Estimated by a model fitted to DFT

TiN(100) (Fm-3m)/TiO(201) (C2/m) by ML-estimated r²SCAN+rVV10 => work of separation 2.25 J/m²
R-3m Bi(01-12) on P4/nmm ZrSiSe(001) by ML-estimated r²SCAN+rVV10 => work of separation 0.32 J/m²
Mg(10-11) (P6_3/mmc)/Sr2Ge(001) (Pnma) by ML-estimated r²SCAN+rVV10 (remark: this method failed a lab check: work of separation) => work of separation 0.93 J/m²
SnWO4(010) (Pnna)/C(111) (Fd-3m) by ML-estimated r²SCAN+rVV10 => work of separation 1.33 J/m²
BaNb4O6(001) (P4/mmm)/Ag2SO4(001) (Fddd) by ML-estimated r²SCAN+rVV10 (remark: this method failed a lab check: work of separation) => work of separation 1.17 J/m²
Mo(111) (Im-3m)/AlP(111)B (F-43m) by ML-estimated r²SCAN+rVV10 (remark: this method failed a lab check: work of separation) => work of separation 3.36 J/m²
Pnma LaInO3(001) on R-3m RbLuS2(10-14) by ML-estimated r²SCAN+rVV10 => work of separation 0.76 J/m²
Cu2ZnGeSe4(101) (I-42m)/GeO2(101) (P4_2/mnm) by ML-estimated r²SCAN+rVV10 => work of separation 0.75 J/m²
Ag(111) on Ta2Si(112) (CuAl2 structure) by ML-estimated r²SCAN+rVV10 (remark: this method has passed no lab check, and failed one on pairs that react) => work of separation 2.52 J/m²
Cr(111) (Im-3m)/Hf(0001) (P6_3/mmc) by ML-estimated r²SCAN+rVV10 => work of separation 3.54 J/m²
I4/mmm TiGa3(101) on I4/mcm TiSb2(110) by ML-estimated r²SCAN+rVV10 => work of separation 2.21 J/m²
ZrMo2(111) (Fd-3m)/RbDyS2(10-14) (R-3m) by ML-estimated r²SCAN+rVV10 (remark: this method failed a lab check: work of separation) => work of separation 1.86 J/m²